Surrogate-model predictions

According to surrogate r2SCAN+rVV10, a Pb2ZrTiO6(100) [perovskite (110)]/CdSnP2(110) junction has a W_sep of 1.05 J/m^2.